Estimates from a network trained on simulations for possibly hypothetical materials.

Within ML-r²SCAN, Zn2Pt3Hf3 (space group P63/mcm, No. 193) is found to have a ħω_p of 3.2 eV.